- Ag6Zn7 (space group No. 166): ML-DFT (r2SCAN) rigidity modulus 37.7 GPa
- Mg8FeSn2 (space group No. 71): ML-DFT (r2SCAN) rigidity modulus 23.5 GPa
- Ba3La2RuAu9 (space group No. 87): ML-DFT (r2SCAN) rigidity modulus 18.0 GPa
- Mg15Al9Ga10Ni6 (space group No. 194): ML-DFT (r2SCAN) rigidity modulus 48.2 GPa